| compound | symmetry | case | method | remark | result |
|---|---|---|---|---|---|
| Al$_{0.1875}$Ga$_{0.8125}$As$_{0.375}$P$_{0.625}$/In$_{0.4375}$Al$_{0.125}$Ga$_{0.4375}$P interface on a (001) GaAs substrate | - | - | ML-HSE06 with spin–orbit coupling | this method failed a lab check | valence band step from In$_{0.4375}$Al$_{0.125}$Ga$_{0.4375}$P to Al$_{0.1875}$Ga$_{0.8125}$As$_{0.375}$P$_{0.625}$ 0.26 eV |
| crystalline Hf$_3$TiC$_4$ in contact with hafnium oxide, with 4.5 interfacial O atoms per nm² | - | - | ML-r²SCAN | a learned potential made the glass | unrelaxed work of separation 3.67 J m⁻² |
| strontium orthotellurate | P2$_1$/c, No. 14 | H at an interstitial site | an ML model of the study of a defect (r²SCAN, against HSE06's band edges) | further charges may be stable | E$_f$(defect) at E$_F$ = (E$_V$ + E$_C$)/2 for the most favorable chemical potentials 0.77 eV |
| AsS$_2$ | C222$_1$, No. 20 | S antisite on the As site, defect formation energy minimized over growth conditions | ML-r²SCAN+rVV10 with HSE06 band edges | further charges may be stable | E$_{form}$ (E$_F$ at midgap) 1.01 eV |
| YLuCs$_2$Si$_2$S$_8$ | C2, No. 5 | - | ML-r²SCAN | without LO-TO splitting | highest phonon wavenumber at q = 0 (without LO–TO splitting) 578 1/cm |
| lead monoxide | Cmcm, No. 63 | - | ML-r²SCAN+rVV10 | - | static relative permittivity 39.9 |
| AlSbSi$_2$As$_8$Te$_6$ | R3, No. 146 | H at an interstitial site | an ML model of the study of a defect (r²SCAN+rVV10, against HSE06's band edges) | further charges may be stable | E$_f$(defect) at E$_F$ = (E$_V$ + E$_C$)/2 for the most favorable chemical potentials 1.31 eV |
| IrPS | P213 | interstitial H, in the growth that favours it most | ML-r²SCAN with HSE06 band edges | further charges may be stable | E$_{form}$ (E$_F$ at midgap) 2.00 eV |